Learned estimates of DFT results (not first-principles results):

ML-r²SCAN predicts that RhRuSrB2 (space group No. 119) has a bulk modulus B of 93 GPa.
ML-r²SCAN gives NiSrCa4 (space group No. 11) a plasma frequency of 2.4 eV.
ML-HSE06+SOC predicts that a Si1−xGex (x = 0.46875)/AlAs0.8125P0.125Sb0.0625 heterostructure, strained to Si0.75Ge0.25 (001) (remark: this method failed a lab check) has a CBM of AlAs0.8125P0.125Sb0.0625 relative to Si0.53125Ge0.46875 of -0.1 eV.
ML-r²SCAN gives (In2O3)0.338(ZnO)0.455(SnO2)0.166(Ta2O5)0.041 glass (remark: a learned potential made the glass) a static dielectric constant of 16.
ML-r2SCAN+rVV10 with HSE06 band edges gives tantalum(110) on a barium tungstate (101) substrate an n-SBH of 1.3 eV.
ML-HSE gives ZnCs2Fr2O3 (space group No. 14) an ion-clamped dielectric constant of 3.4.
ML-r²SCAN gives a (211) slab of Pt2Ir4Sr (space group No. 136) a workfunction of 4.3 eV.
ML-r²SCAN predicts that TaSbO4 (space group No. 7) has a κ_L (avg., isotopically pure, 300 K, r2SCAN-BTE) of 2.3 W/m·K.
ML-HSE predicts that AgBiSe2O8 (space group No. 82) has an ion-clamped dielectric constant of 4.2.
ML-r2SCAN with HSE06 band edges predicts that La on Cu's site in CuGaSe2 (space group I-42d) (in the growth that favours it most) (remark: further charges may be stable) has a defect formation enthalpy with the Fermi energy at midgap of 2.9 eV.
ML-r2SCAN+rVV10 gives ordered CsIn0.5Al0.5Te2 (space group No. 58) a κ_L (avg., isotopically pure, 300 K, r2SCAN-BTE) of 0.5 W/m·K.
ML-r²SCAN predicts that the Sc impurity in HCP Co at T = 700 K has a Gibbs energy of GB segregation of -0.7 eV.